Estimates, from a fitted model

ML-estimated bandgap [eV]
AgO4ScZr: 3.72
LiCdP0.4As0.6: 0.84
Gd2MgGe3.95Si0.05O12: 5.23
In8S2.9Te12.1 [C2/c, monoclinic]: 1.12
CsGaBr4: 4.68
TaO3: 3.75
SrSmAgSe3 [Cmcm, orthorhombic]: 2.08
Mg0.21Mn0.79SiN2: 3.74
Cd4V2O9 [P-3c1, trigonal]: 3.03
Al8CuIn2O16: 3.87
K2Tl3VZn3Se8: 1.53
Ag2Al2GeS6 [Cc]: 2.95
Cd0.6SiAg2Hg0.4S4: 2.41
Sn3SO6: 3.07
Na4Al4Ge19: 0.77
CaCo2Te0.75O3.25: 1.58
Cd4SiS3O3Co0.005: 2.75
Al0.9Mn0.1N: 5.06
In1.9Ga0.1Se3: 1.80
Ca2FeO2Br2: 2.81
Sr0.03Eu0.97Se [Fm-3m]: 2.17
Rb0.9Cs0.1H [Fm-3m, cubic]: 4.61
Tl2Rb2PbI6: 2.29
Ca2BrN [R-3m, rhombohedral]: 3.05